Surrogate-model predictions

estimated r2SCAN+rVV10 predicts that a film of rhombohedral Ti<sub>5</sub>Al<sub>2</sub>C<sub>3</sub> (0001) on B2 YAg (111) has a W<sub>sep</sub> of 3.01 J/m².
estimated r2SCAN+rVV10 gives a film of rutile IrO<sub>2</sub> (110) on bcc Cr (110) a W<sub>sep</sub> of 4.76 J/m².
estimated r2SCAN+rVV10 gives Fm-3m Rh(111) on P-6m2 ZrTe(10-11) a W<sub>sep</sub> of 3.76 J/m².
estimated r2SCAN+rVV10 predicts that Fm-3m Pt(111) on I-42d MgSiAs2(001) (remark: this method failed a lab check: work of separation) has a W<sub>sep</sub> of 3.07 J/m².